Task: estimate the ML-r2SCAN+U result for the (110) surface plane of orthorhombic W$_2$MgO$_5$ (Cmcm) (from the bulk band edges).
Answer: E$_{vac}$ − E$_{VBM}$ 4.61 eV

Q: What does ML-r2SCAN+U give for neutral V_O in AlTiO4 (P-1, No. 2) (O-rich)?
A: The defect formation enthalpy ΔH$_f$ is 0.86 eV.

Q: What does ML-r2SCAN+rVV10 give for the (11-2) surface plane of monoclinic GdK$_3$Br$_6$ (P2$_1$/c)?
A: The surface energy σ is 0.25 J/m².

Task: estimate the ML-HSE06 hybrid DFT result for monoclinic Bi$_3$Co$_6$Zr$_3$Hf$_3$S$_5$O$_{18}$ (Pc).
Answer: ε$_∞$ 5.98